At the ML-DFT-r2SCAN level, Sr2AlSnN in P21/m, No. 11 (T = 300 K) shows an isotopically pure lattice thermal conductivity of 3.4 W/(m K).